These calculated values have been blurred a little, so none is exact

Calculations on a complex of a S atom occupying an O lattice site and a W atom occupying a Hf lattice site (SO–WHf) in monoclinic hafnium oxide (P2₁/c, #14) with approximate HSE (remark: some electrons of S_O–W_Hf(-3) may be the host's own; some electrons of S_O–W_Hf(-4) may be the host's own; a level of S_O–W_Hf may be missing) yield a transition level above valence band (-3/-4) of 6.02 eV.
With approximate HSE, we obtain for a complex of a Li atom occupying a Zn lattice site and a N atom occupying an O lattice site (LiZn–NO) in IGZO (P2/m, #10) (long-range-ordered alloy) (remark: the host may rearrange around Li_Zn–N_O(+6); Li_Zn–N_O(+6) may not be converged; Li_Zn–N_O(+4) has rearranged away from the named sites; Li_Zn–N_O(+4) may not be converged) a transition level above valence band (+6/+4) of 0.07 eV.